Estimates, from a fitted model

# ML-estimated volume per atom [Å³ per atom]; ML-estimated formation energy [eV per atom]; ML-estimated modulus of rigidity [GPa]
WRh2O6 (P42/mnm) | 10.7 -1.49 83
EuCoSe2ClO6 | 15.4 -1.66 24.5
Ta3CuBr7 | 25 -0.93 14.2
Sr2As3I3F20 | 18.3 -2.31 8.5
SrCrGeP3O12 (R-3) | 12.4 -2.57 51
Hf2TeO2 | 16.8 -2.60 56
Fe2WSe6 (Pbcn) | 21 -0.40 21.7
CNOF5 | 13.3 -1.10 4.62
Na2AgAlAs2 | 22 -0.52 19.8
InKCl4 | 30 -1.67 5.8
Gd2Ti3C2 | 17.4 -0.56 54
SnCd7As4Cl6 | 26 -0.74 15.0
Ca2PbS4 | 24 -1.47 22.7
LaGaTeCl4 | 29 -1.88 12.9
Na2HgBi4S8 | 25 -0.53 18.5
Rb0.2Na0.8InSe2 | 27 -0.98 16.4
RbBSi2O6 | 12.9 -2.94 51
Sr2Al2Si4O13 (P21/m) | 11.7 -3.36 66
Li5Si11S7 (Cmcm) | 19.7 -0.67 27.2
Ca2Zn2O5 (Pbam) | 12.2 -2.33 55
SrIr2C2 | 15.5 -0.29 67
Gd4Sc2GaBiS12 | 22 -1.84 34.2
KBr5Co2O | 28 -1.00 6.8
CsIr6CBr12 | 27 -0.36 8.8
Rb2CoSn3O8 | 15.3 -1.87 40.4
Tl6P6H4Pd3O23 | 14.9 -1.73 12.3
NaAlS2 | 22 -1.47 15.2
NaScH4Cl4O2 | 17.0 -1.71 9.1
La2BaCoO5 | 15.3 -3.02 53
Al0.3Ga3.7Bi2O9 | 12.6 -1.93 54
Pr3GeS2N3 | 18.5 -1.62 49.1
La5Ti0.3V2.7Se6O7 | 17.9 -2.68 37.0